These notes report only estimates from a machine-learned model of what the named methods would give, not calculations or measurements. Some random noise has been added.

For Sn(100) in contact with SnO2(101) (rutile type) across an interface containing 4.6 atoms/nm² of F (remark: this method failed a lab check: a work of adhesion's change between two substrates), the work of separation expected from ML-estimated r2SCAN+rVV10 is 1.8 J m-2.
Question: For the RuAl(110)/NiGe(011) (MnP type) stack with Si at a dose of 1.3e15 cm^-2 between the layers (remark: this method has passed no lab check, and failed one on pairs that react), what is the relaxed work of separation (impurity left on the energetically preferred surface) in ML-estimated r2SCAN+rVV10? Answer: 2.2 J m-2.
Evaluating the relaxed film-substrate work of separation for a layer of RuAl(110) on a substrate of MoC(10-10) (tungsten carbide type) with 8.2 F atoms per square nanometre sandwiched between them (remark: not checked against measurements) with ML-estimated r2SCAN meta-GGA gives about 0.22 J m-2.
The short answer is that the ML-estimated r2SCAN+rVV10 relaxed work of adhesion for the interface between CuZn(110) and MoB2(01-12) (rhombohedral MoB2 type) containing C impurities at 1.3e15 cm⁻² (remark: this method has passed no lab check, and failed one on pairs that react) is 2.07 J m-2.
In the case of Pb(001) on Mo2C(111) (ζ-Fe2N type) with C at a coverage of 1/2 ML trapped beneath the film (remark: not checked against measurements), the work of adhesion (energy per area to part the interface into relaxed surfaces, leaving the impurity where the energy is lower) from ML-estimated r2SCAN meta-GGA is 0.99 J m-2.
We report the ML-estimated r2SCAN+rVV10 relaxed interfacial work of separation for Sb(0001) on TiSi(210) (FeB type) with F at 6.2 atoms per nm² trapped beneath the film (remark: this method has passed no lab check, and failed one on pairs that react) as about 0.51 J m-2.
Q: What is the ML-estimated r2SCAN+rVV10 relaxed separation work for Sb(0001) in contact with Ni2Si(100) (Co2Si type) across an interface containing Cr at 0.88 monolayer coverage (remark: this method has passed no lab check, and failed one on pairs that react)? A: 2.0 J m-2.
Modelling a film of Pd(111) on SiO2(101) (α-cristobalite structure) with B at a coverage of 0.58 ML at the interface (remark: not checked against measurements) with ML-estimated r2SCAN meta-GGA, one finds that the relaxed work of separation (cost per unit area of detaching the film, with the impurity on the more favourable face) is 0.1 J m-2.
The separation energy per unit area (after relaxation, impurity kept on the side that minimizes the energy) obtained with ML-estimated r2SCAN meta-GGA for Au(001) on VB(111) (CrB type) with 5.7 atoms of Mn per square nanometre trapped beneath the film (remark: not checked against measurements) is 3.3 J m-2.
What does ML-estimated r2SCAN+rVV10 give for the work of adhesion (energy per area to part the interface into relaxed surfaces, leaving the impurity where the energy is lower) of Ag(111)/Ta-terminated TaN(10-12) (tungsten carbide structure) with 6.4 atoms/nm² of Mg between film and substrate (remark: this method has passed no lab check, and failed one on pairs that react)? 2.1 J m-2.
Going by ML-estimated r2SCAN+rVV10, the relaxed work of separation for an interface holding N at 2.3 atoms per nm² between Pb(111) and HfGeO4(112) (scheelite type) (remark: this method failed a lab check: a work of adhesion's change between two substrates) should be 1.22 J m-2.
